The following values are all machine-learning estimates of the named functional's results, rather than calculations or measurements. Some random noise has been added.

For the E_bind (energy cost of separating the pair) for neutral defects for the Mo_{i}-N_{O} associate in rhombohedral lanthanum aluminium oxide, the ML-predicted HSE06 hybrid DFT value is 3.9 eV.
Property: pair binding energy for neutral pair from neutral constituents (isolated defects minus complex); system: the complex formed by interstitial O and substitutional Ti on the Si site in zinc-blende silicon carbide; ML-predicted HSE06 hybrid DFT value: 1.71 eV.
Method: ML-predicted HSE06 hybrid DFT; property: binding energy Eb (isolated defects minus complex) for neutral defects; structure: a pair made of an oxygen interstitial and an aluminum interstitial (O_i–Al_i) in 2H-tungsten disulfide; value: about 1.3 eV.
Q: What is the ML-predicted HSE06 hybrid DFT association energy (neutral defects, energy released on pairing) for a complex of a Sb dopant on a C site and F at an interstitial site (Sb_C–F_i) in 4H-SiC? A: 3.0 eV.
Going by ML-predicted HSE06 hybrid DFT, the pair binding energy for neutral pair from neutral constituents (energy released on pairing) for an interstitial Mo atom complexed with a missing P atom (Mo_i–v_P) in zinc-blende indium(III) phosphide (F-43m) should be about 2.3 eV.
Note that the ML-predicted HSE06 hybrid DFT complex binding energy (neutral defects, positive if bound) for a pair made of Mn incorporated on the La sublattice and interstitial Co in A-lanthanum oxide is 2.2 eV.
According to ML-predicted HSE06 hybrid DFT, the pair binding strength (energy by which the neutral pair lies below its separate neutral constituents) for 1L-WS<sub>2</sub> containing an extra chromium atom on the monolayer and carbon occupying one S site as nearest neighbours equals 3.32 eV.
For the Ba_Y-V_Y complex in cubic Y2O3, ML-predicted HSE06 hybrid DFT gives the binding energy (positive = bound) for neutral defects as about -1.2 eV.
ML-predicted HSE06 hybrid DFT | the C_{Zr}-Se_{O} complex in HZO (Pc, an ordered alloy) | pair binding energy (neutral pair from neutral constituents, > 0 is attractive) | 1.01 eV
ML-predicted HSE06 hybrid DFT | a defect pair of Bi substituting for O and Zn substituting for Sc (Bi_O–Zn_Sc) in C-type scandium oxide | E_b for neutral pair from neutral constituents (energy released on pairing) | 2.53 eV
